Machine-learning estimates (not simulated directly)

formula; space group; method; R(550 nm) [%]
Ba₃Zn; I4/mmm, tetragonal; ML-DFT (r2SCAN); 55.1